According to ML-HSE, CaMg(O2)2 in P2_1/c, no. 14 has an estimated band gap of 5.41 eV. According to ML-HSE, La3AlC3 in Pnma has an estimated band gap of 0.00 eV. According to ML-HSE, C10H8CoN14 in C2/c, no. 15 has an estimated band gap of 3.57 eV. At the ML-HSE level, Ag5SiO4 in Pnnm shows an estimated band gap of 1.48 eV. At the ML-HSE level, K2SnSb2Se6 in P-3 shows an estimated band gap of 1.32 eV. At the ML-HSE level, barium zinc gallium nitride (BaZn2GaN3) in I4_1/amd, no. 141 shows an estimated band gap of 1.64 eV. At the ML-HSE level, EuMn(CO3)2 in R-3, no. 148 shows an estimated band gap of 3.00 eV. According to ML-HSE, AgNbV2O6(V2O7) in P2_12_12_1, no. 19 has an estimated band gap of 2.51 eV.